Estimated by a model fitted to DFT

Task: estimate the ML-predicted HSE06 result for the complex formed by bismuth replacing carbon and vanadium replacing silicon in 4H-SiC (remark: shallow levels aren't counted).
Answer: transition level above valence band (+2/+1) 0.8 eV

Task: estimate the ML-predicted HSE06 result for a lanthanum–chromium defect pair (La_Hf–Cr_i) in monoclinic HfO2 (remark: shallow levels aren't counted).
Answer: transition level above valence band (-1/-2) 5.08 eV

Task: estimate the ML-HSE06 result for Mn on Al's site next to Mn on Al's site in wurtzite AlN [P63mc] (remark: shallow levels aren't counted).
Answer: transition level above valence band (-1/-2) 3.06 eV

Task: estimate the ML-estimated HSE06 result for an aluminum–rhenium defect pair (AlGa–ReZn) in InGaZnO4 [P2/m, no. 10] (compositionally ordered alloy) (remark: shallow levels aren't counted).
Answer: transition level above valence band (+2/+1) 2.62 eV

Task: estimate the ML-HSE06 result for a carbon–potassium defect pair (CSi–KSi) in quartz (SiO2) [P3221, no. 154] (remark: shallow levels aren't counted).
Answer: transition level above valence band (0/-1) 2.03 eV

Task: estimate the ML-predicted HSE06 result for a chlorine–cobalt defect pair (Cl_i–Co_i) in diamond cubic Si (remark: shallow levels aren't counted).
Answer: transition level above valence band (+1/0) 0.67 eV

Q: What does estimated HSE06 give for a selenium–iron defect pair (Se_O–Fe_i) in alpha-Al2O3 (remark: shallow levels aren't counted)?
A: The transition level above valence band (+1/0) is 4.99 eV.

Q: What does ML-HSE06 give for a phosphorus–strontium defect pair (PN–SrGa) in wurtzite GaN [P63mc, no. 186] (remark: shallow levels aren't counted)?
A: The transition level above valence band (+4/+1) is 0.48 eV.